Estimates, from a fitted model

For each compound: ML-estimated band gap [electron-volts]; ML-estimated static dielectric constant; ML-estimated thermal conductivity [W/(m K)]; ML-estimated T_m [K]; ML-estimated CTE [10⁻⁶/K]
Na0.03Rb1.97ZnSe2: 3.3 7.8 0.89 1082 26
orthorhombic BiSBr0.38Cl0.62 (Pnma): 1.9 43.7 0.77 799 21
CdAgAsSe3: 1.6 16.0 0.424 800 13
WSe1.74Te0.26: 1.5 13.2 14.6 1607 8
Cs2WO2.01Cl3.99: 3.1 6.1 0.57 689 37
K3Ta2AgSe12: 1.5 10.0 0.70 924 26
Zr0.91Fe0.09O2: 3.7 23.9 4.48 2260 7.7
orthorhombic Li3TlO2 (Pnma): 2.8 16.6 2.50 950 22